Machine-learning estimates, not calculations

According to surrogate HSE06, the N-on-O substitution directly beside the P_O substitutional defect in monoclinic HfO2 has a pair binding energy (N_O(-1) + P_O(+5) → N_O–P_O(+4)) of 3.17 eV.